Surrogate-model predictions

Mg (101̄0) [P6₃/mmc] covered by CrO₂ (101) [P4₂/mnm]; ML-predicted r2SCAN+rVV10; work of separation: 3.08 J/m²
P63/mmc Ti2AlN(0001) on R-3m B(10-11); ML-predicted r2SCAN+rVV10 (remark: this method failed a lab check: work of separation); work of separation: 5.63 J/m²
Zr₅Al₃C (101̄0) [P6₃/mcm] covered by NbGe₂ (101̄0) [P6₂22]; ML-predicted r2SCAN+rVV10; work of separation: 3.01 J/m²
F-43m HfPdSn(110) on Fm-3m PbSe(110); ML-predicted r2SCAN+rVV10; work of separation: 1.96 J/m²
Cmcm ZrSi(001) on Fm-3m HfB12(110); ML-predicted r2SCAN+rVV10; work of separation: 3.58 J/m²
Sb₂Te₃ (0001) [R3̄m] covered by Hf (0001) [P6₃/mmc]; ML-predicted r2SCAN+rVV10 (remark: this method failed a lab check: work of separation); work of separation: 1.85 J/m²
Co (0001) [P6₃/mmc] covered by ZrRh₃ (100) [Pm3̄m]; ML-predicted r2SCAN+rVV10; work of separation: 4.25 J/m²
Mg₃Sb₂ (101̄1) [P3̄m1] covered by BeAl₂O₄ (100) [Pnma]; ML-predicted r2SCAN+rVV10; work of separation: 1.88 J/m²
NbRuSb (110) [F4̄3m] covered by KDyS₂ (101̄4) [R3̄m]; ML-predicted r2SCAN+rVV10; work of separation: 1.04 J/m²
HfGe₂ (021) [Cmcm] covered by MoO₂ (100) [P4₂/mnm]; ML-predicted r2SCAN+rVV10; work of separation: 1.17 J/m²
ZnSe₂ (110) [Pa3̄] covered by TiO₂ (110) [P4₂/mnm]; ML-predicted r2SCAN+rVV10; work of separation: 0.81 J/m²
Fm-3m KH(110) on Pm-3m BaSnO3(100); ML-predicted r2SCAN+rVV10; work of separation: 2.04 J/m²
Fm-3m Ni(100) on R3m RbIO3(11-20); ML-predicted r2SCAN+rVV10 (remark: this method failed a lab check: work of separation); work of separation: 1.88 J/m²
DyNiSb (100) [F4̄3m] covered by NaF (100) [Fm3̄m]; ML-predicted r2SCAN+rVV10; work of separation: 0.64 J/m²
NiAl (110) [Pm3̄m] covered by PtAl (110) [P2₁3]; ML-predicted r2SCAN+rVV10; work of separation: 3.42 J/m²
Pm-3m YbIn(110) on F-43m YNiSb(100); ML-predicted r2SCAN+rVV10 (remark: this method failed a lab check: work of separation); work of separation: 1.87 J/m²
CuBSe₂ (110) [I4̄2d] covered by Sn (100) [I4₁/amd]; ML-predicted r2SCAN+rVV10 (remark: this method failed a lab check: work of separation); work of separation: 0.48 J/m²
R-3m RbHoS2(10-11) on Fm-3m Mg2Si(111); ML-predicted r2SCAN+rVV10; work of separation: 0.51 J/m²
CsN₃ (100) [I4/mcm] covered by BaO₂H₂ (001) [P2₁/c]; ML-predicted r2SCAN+rVV10; work of separation: 0.51 J/m²
SrCaSn (001) [Pnma] covered by AuSn (0001) [P6₃/mmc]; ML-predicted r2SCAN+rVV10 (remark: this method failed a lab check: work of separation); work of separation: 2.02 J/m²
RbLuS₂ (101̄4) [R3̄m] covered by Rh (111) [Fm3̄m]; ML-predicted r2SCAN+rVV10 (remark: this method failed a lab check: work of separation); work of separation: 1.35 J/m²
Nb₃Pt (110) [Pm3̄n] covered by Pd₁₆S₇ (110) [I4̄3m]; ML-predicted r2SCAN+rVV10; work of separation: 4.55 J/m²
Ca(001) on KCl(001) (rock salt structure); ML-predicted r2SCAN+rVV10 (remark: this method failed a lab check: a work of adhesion's change between two substrates); work of separation: 0.22 J/m²
GaSb (111)A [F4̄3m] covered by B (101̄1) [R3̄m]; ML-predicted r2SCAN+rVV10; work of separation: 1.82 J/m²